Surrogate-model predictions

| compound | functional | remark | work of separation [J/m²] |
|---|---|---|---|
| orthorhombic LaRh(001) on top of orthorhombic YGe$_3$(010) | ML-predicted r2SCAN+rVV10 | - | 2.87 |
| Pbam Y4C5(010) on I4/mmm In(110) | ML-predicted r2SCAN+rVV10 | - | 1.7 |
| tetragonal Mo$_3$B$_2$(201) on top of orthorhombic YSi(010) | ML-predicted r2SCAN+rVV10 | - | 2.56 |
| fluorite-type DyH$_2$(111) on top of tetragonal AcOBr(001) | ML-predicted r2SCAN+rVV10 | this method failed a lab check: work of separation | 0.36 |